Calculated results with some random noise added

A substitutional N impurity at the O site (NO) in monoclinic HfO2 was studied in approximate HSE06, where its transition level above valence band (+2/-1) equals 1.11 eV.